Estimated by a model fitted to DFT

Calculations on a fcc Pt(111)/monoclinic TiS3(101) stack with ML-estimated r2SCAN+rVV10 (remark: this method failed a lab check: work of separation) yield an ideal work of separation (W_sep) of 1.57 J/m2. Calculations on a cubic HfC(100)/rhombohedral BaSnF6(01-12) stack with ML-estimated r2SCAN+rVV10 (remark: this method failed a lab check: work of separation) yield an ideal work of separation (W_sep) of 1.07 J/m2. With ML-estimated r2SCAN+rVV10, we obtain for Fm-3m TbAs(100) on Fm-3m Co2MnSi(111) an ideal work of separation (W_sep) of 2.7 J/m2. Calculations on the MoB(110) (α-MoB type)–Pt(111) interface with ML-estimated r2SCAN+rVV10 (remark: this method has passed no lab check, and failed one on pairs that react) yield a separation work of 4.34 J/m2. With ML-estimated r2SCAN+rVV10, we obtain for a cubic LaH2(110)/cubic PtSn2(111) stack an ideal work of separation (W_sep) of 1.44 J/m2. Calculations on a cubic CoAl(110)/monoclinic Pt5Se4(001) stack with ML-estimated r2SCAN+rVV10 yield an ideal work of separation (W_sep) of 2.1 J/m2. Calculations on a cubic YN(100)/tetragonal AgLaOS(001) stack with ML-estimated r2SCAN+rVV10 yield an ideal work of separation (W_sep) of 1.53 J/m2. With ML-estimated r2SCAN+rVV10, we obtain for a hexagonal PdTe(10-11)/α-Ga(001) stack an ideal work of separation (W_sep) of 1.46 J/m2. With ML-estimated r2SCAN+rVV10, we obtain for a CrB-type TaB(010)/body-centered tetragonal In(110) stack an ideal work of separation (W_sep) of 3.17 J/m2. Calculations on a cubic TmAu(111)/hexagonal Li3As(10-10) stack with ML-estimated r2SCAN+rVV10 (remark: this method failed a lab check: work of separation) yield an ideal work of separation (W_sep) of 1.34 J/m2. With ML-estimated r2SCAN+rVV10, we obtain for an orthorhombic Ag3Sn(001)/orthorhombic Ca2Ge(100) stack (remark: this method failed a lab check: work of separation) an ideal work of separation (W_sep) of 1.28 J/m2. Calculations on a hexagonal NbAu2(10-11)/trigonal BiPO4(10-10) stack with ML-estimated r2SCAN+rVV10 (remark: this method failed a lab check: work of separation) yield an ideal work of separation (W_sep) of 1.26 J/m2. With ML-estimated r2SCAN+rVV10, we obtain for a B2 TbMg(100)/tetragonal InBi(001) stack an ideal work of separation (W_sep) of 2 J/m2. With ML-estimated r2SCAN+rVV10, we obtain for the HfO2(001) (tetragonal zirconia structure)–Zn(0001) interface (remark: this method failed a lab check: a work of adhesion's change between two substrates) a separation work of 0.45 J/m2. Calculations on a C15 ScNi2(110)/bcc Na(110) stack with ML-estimated r2SCAN+rVV10 yield an ideal work of separation (W_sep) of 1.51 J/m2. With ML-estimated r2SCAN+rVV10, we obtain for a rutile RuO2(110)/rock-salt LiF(100) stack (remark: this method failed a lab check: work of separation) an ideal work of separation (W_sep) of 0.66 J/m2.